These calculated values have been blurred a little, so none is exact.

For a system consisting of the F interstitial at the interface between the Si layer and the underlying Si0.75Ge0.25(001) (impurity sheet density 1.66×10¹⁴ cm⁻²) (remark: the alloy is an ordered stand-in), the approximate DFT-HSE06 energy change on moving from the main interface site to an interstitial site in the bulk of silicon is about 0.00 eV.
Going by approximate DFT-HSE06, the E_bind (neutral pair from neutral constituents, positive means attraction) for Ge on Al's site next to Hf on Al's site in wurtzite AlN (P63mc) should be about 2.07 eV.
Note on the HgxMg1−xSe (x = 0.1875)/MgS1−xTex (x = 0.4375) interface on GaSb(001): VBM of Hg0.1875Mg0.8125Se relative to MgS0.5625Te0.4375 with approximate HSE06 with spin–orbit coupling is -0.52 eV.
The short answer is that the approximate r²SCAN (VASP, relaxed) change in electron Schottky barrier height for Ga_Ge in the film at the a-Ti0.50Ge0.50/Ge interface (sample 1, site 7, neighbors: 7 Ti, 1 Ge) is -0.1 eV.
Property: three-dimensional migration energy; system: interstitial Hf (Hf_i) diffusion in Ge (q = +2, unpaired electrons: 2); approximate DFT-HSE06 value: 1.8 eV.
Question: For silicon contacted by amorphous Ti0.33Si0.67 (sample 3) with As in place of Si at site 1 of plane 3 (4 neighboring Si atoms), what is the change in electron Schottky barrier height in approximate r²SCAN (Ansatz, unrelaxed)? Answer: about -0.76 eV.
Q: What is the approximate DFT-r2SCAN (0/2−) charge transition level above the VBM for O on As's site next to a vacancy of As in zinc-blende GaAs (F-43m) (remark: the host may rearrange around O_As–v_As(0); O_As–v_As(-2) can rearrange into a lower defect; the host may rearrange around O_As–v_As(-2); O_As–v_As can rearrange into a lower defect)? A: 1.2 eV.
In this work, the E_seg (from bulk Ge) for substitutional Mg on the Ge site at the GaAs/Ge(110) interface (impurity sheet density 1.46×10¹⁴ cm⁻²) at the approximate DFT-HSE06 level is -0.44 eV.
Entry for In in place of Ge or Si at the interface of Si0.5Ge0.5 on Si(001) (1.69×10¹⁴ per cm²) (remark: the alloy is an ordered stand-in): approximate DFT-r2SCAN E_seg (from bulk Si) = -0.16 eV.
Entry for TeO2(101)/ZrSiO4(110): approximate r²SCAN+rVV10 with HSE06 band edges CBM of TeO2 relative to ZrSiO4 = -1.36 eV.
The entry for the Cu_Zn–In_Zn center in ZnO records the approximate DFT-HSE06 E_bind (neutral pair from neutral constituents, positive means attraction) as 0.11 eV.
Using approximate DFT-r2SCAN, we find that the rigid work of separation for a largely disordered Tc3Pb gate electrode on a-Al2O3, with 4.5 O/nm² at the interface (remark: a learned potential made the glass) is 1.71 J m-2.
Going by approximate r²SCAN+rVV10, the unrelaxed W_sep for an Y(10-10) contact to monolayer phosphorene (remark: the sheet didn't stay whole) should be about 3.74 J m-2.
The entry for In0.5Al0.5As on InP(001) with Cu incorporated interstitially at the interface (impurity sheet density 1.43×10¹⁴ cm⁻²) records the approximate DFT-HSE06 segregation energy from bulk InP as about 0.1 eV.
For C on O's site next to Sn on Ga's site in beta-Ga2O3 (C2/m), the (+/−) charge transition level above the VBM expected from approximate DFT-r2SCAN is 2.26 eV.
Approximate DFT-r2SCAN puts the segregation energy from bulk Si0.5Ge0.5 for Te incorporated on Ge or Si sites at the boundary between the Si0.5Ge0.5 layer and the underlying Si(110) (impurity sheet density 1.19×10¹⁴ cm⁻²) (remark: the alloy is an ordered stand-in) at 0.0 eV.
Checked the approximate r²SCAN+rVV10 unrelaxed W_sep for an Al(100) contact to monolayer GeSe and got about 0.62 J m-2.
If you need the (2−/3−) charge transition level above the VBM for Ga vacancy in zinc-blende GaSb (F-43m), approximate DFT-r2SCAN gives 0.54 eV.
